Formula, Symmetry, Method, Result
trigonal Ba2Pd4InSn, P-3m1, ML-DFT-r2SCAN, single-crystal elastic constant C11 120 GPa
(150)-oriented orthorhombic ordered Hg0.5Zn0.5F2 surface, Cmc2_1, ML-DFT-r2SCAN, estimated surface electronic gap 1.8 eV
MgV2O2F6, P1, ML-r2SCAN+U shifted to the HSE06 gap, direct absorption onset at α = 10 μm⁻¹ 3.7 eV
triclinic Ca3Nb2Ga2Se4O19, P-1, ML-DFT-r2SCAN, widest phononic band gap 34 cm-1